Machine-learning estimates for materials that may not exist.

[ML-r2SCAN meta-GGA] Sc₃HfMo₃ in Cmcm, No. 63: bulk elastic modulus = 109 GPa
[ML-HSE06 hybrid DFT] Y₃ScO₆ in Pbam, No. 55: ion-clamped dielectric constant = 3.8
[ML-r2SCAN meta-GGA] Rb₂PdSnF₈ in P1̄, No. 2: static dielectric constant κ = 5.3
[ML-r2SCAN meta-GGA] amorphous SiO₂/HfO₂ stack with an oxide layer whose cations are 75% tin and 25% tantalum (remark: a learned potential made the glass; this method failed a lab check; the HfO2 is largely crystalline): ΔVt = -0.09 V